Predictions of a model fitted to DFT

At the ML-r²SCAN+rVV10 level, P63/mmc Mg(0001) on P63/mmc CuAlO2(10-10) (remark: this method failed a lab check) shows a work of interfacial separation of 0.9 J/m^2. At the ML-r²SCAN+rVV10 level, Y2GeSe4 (I-42m) shows an average lattice thermal conductivity κ_L at 300 K without isotope scattering (Boltzmann transport equation, r2SCAN) of 0.9 W/m·K.